Surrogate-model predictions

[surrogate r2SCAN] SiC, interstitial Ca atom with charge +2, 3C: migration barrier = 2.26 eV
[ML-predicted HSE06] m-HfO2, Nb_Hf-Li_i complex: stabilization energy of the pair in Nb_Hf(+1) + Li_i(+1) → Nb_Hf–Li_i(+2) = -0.09 eV